Estimated by a model fitted to DFT

1. rhombohedral B(10$\bar{1}$1)/rhombohedral Sb$_2$Te$_3$(0001) interface: ML-r2SCAN+rVV10 work of separation 1.81 J/m²
2. fcc Co(100)/fcc Pb(110) interface: ML-r2SCAN+rVV10 work of separation 2.33 J/m²
3. fcc Pd(110)/hexagonal CdS(10$\bar{1}$0) interface: ML-r2SCAN+rVV10 (remark: this method failed a lab check: work of separation) work of separation 1.84 J/m²
4. tetragonal FePd(101)/orthorhombic CaSO$_4$(001) interface: ML-r2SCAN+rVV10 (remark: this method failed a lab check: work of separation) work of separation 0.58 J/m²
5. fcc Pt(111)/monoclinic As$_2$Te$_3$(001) interface: ML-r2SCAN+rVV10 (remark: this method failed a lab check: work of separation) work of separation 2.06 J/m²
6. tetragonal Mo$_5$Si$_3$(100)/CsCl-type YbPd(110) interface: ML-r2SCAN+rVV10 work of separation 2.79 J/m²
7. B2 HoMg(100)/tetragonal Si$_3$Ge(112) [diamond structure (110)] interface: ML-r2SCAN+rVV10 (remark: this method failed a lab check: work of separation) work of separation 3.13 J/m²
8. Si-terminated Mo$_5$Si$_3$(110) covered by CuPd(110): ML-r2SCAN+rVV10 (remark: this method has passed no lab check, and failed one on pairs that react) work of separation 3.58 J/m²
9. Fd-3m LaPt2(110) on Pm-3m HoRh(110): ML-r2SCAN+rVV10 work of separation 2.8 J/m²
10. rhombohedral MoS$_2$(0001)/palmierite-type Ba$_3$P$_2$O$_8$(01$\bar{1}$5) interface: ML-r2SCAN+rVV10 work of separation 0.39 J/m²
11. cubic CuBr(110)/tetragonal PrOCl(001) interface: ML-r2SCAN+rVV10 work of separation 0.21 J/m²
12. tetragonal ZnGa$_2$Se$_4$(100)/tetragonal ZnGa$_2$S$_4$(100) interface: ML-r2SCAN+rVV10 work of separation 1.49 J/m²
13. LaInO$_3$(001) covered by Os(0001): ML-r2SCAN+rVV10 (remark: this method failed a lab check: a work of adhesion's change between two substrates) work of separation 2.1 J/m²
14. I41/amd Sn(100) on Fddd TiGe2(111): ML-r2SCAN+rVV10 work of separation 1.11 J/m²
15. Pnma Nb2C(100) on Pm-3m Ni3Ge(100): ML-r2SCAN+rVV10 work of separation 4.68 J/m²
16. tetragonal Fe$_2$B(001)/tetragonal TiGa$_3$(112) interface: ML-r2SCAN+rVV10 work of separation 4.18 J/m²
17. Ni$_2$Si(100) covered by Fe(110): ML-r2SCAN+rVV10 (remark: this method has passed no lab check, and failed one on pairs that react) work of separation 4.31 J/m²
18. 4H-CdBr$_2$(0001)/trigonal ZrSe$_2$(0001) interface: ML-r2SCAN+rVV10 work of separation 0.24 J/m²
19. Im-3m Ta(110) on P-3m1 Ac2O3(0001): ML-r2SCAN+rVV10 (remark: this method failed a lab check: work of separation) work of separation 1.75 J/m²
20. tetragonal V$_5$Si$_3$(100)/cubic LaS(100) interface: ML-r2SCAN+rVV10 work of separation 2.17 J/m²
21. hexagonal NiSb(0001)/orthorhombic CaAg(001) interface: ML-r2SCAN+rVV10 work of separation 2.38 J/m²
22. Cmcm Nb2B3(010) on Cmcm SnSe(111): ML-r2SCAN+rVV10 (remark: this method failed a lab check: work of separation) work of separation 2.68 J/m²
23. tetragonal Zr$_3$Te(110)/CsCl-type LiTl(110) interface: ML-r2SCAN+rVV10 work of separation 2.28 J/m²
24. monoclinic Pt$_5$Se$_4$(001)/orthorhombic Ta$_5$B$_6$(010) interface: ML-r2SCAN+rVV10 work of separation 2.18 J/m²
25. trigonal Ti$_3$O(0001)/orthorhombic ScAlN$_2$(100) [wurtzite (11-20)] interface: ML-r2SCAN+rVV10 (remark: this method failed a lab check: work of separation) work of separation 3.93 J/m²
26. monoclinic Cu$_2$GeS$_3$(010)/cubic K$_2$O(111) interface: ML-r2SCAN+rVV10 work of separation 0.45 J/m²
27. hcp Os(10$\bar{1}$1)/hexagonal Tb(10$\bar{1}$0) interface: ML-r2SCAN+rVV10 work of separation 4.46 J/m²
28. Pm-3n V3Ge(111) on R-3m RbLaO2(0001): ML-r2SCAN+rVV10 (remark: this method failed a lab check: work of separation) work of separation 0.34 J/m²
29. hexagonal Hf$_3$Al$_3$C$_5$(0001)/tetragonal LuPO$_4$(110) interface: ML-r2SCAN+rVV10 (remark: this method failed a lab check: work of separation) work of separation 1.79 J/m²
30. c-BN(110)/cubic LaAlO$_3$(110) interface: ML-r2SCAN+rVV10 work of separation 2.07 J/m²
31. cubic LaSn$_3$(111)/tetragonal Ti$_5$Si$_4$(100) interface: ML-r2SCAN+rVV10 work of separation 2.32 J/m²
32. cubic MgAg(100)/cubic GeTe(100) interface: ML-r2SCAN+rVV10 (remark: this method failed a lab check: work of separation) work of separation 1.12 J/m²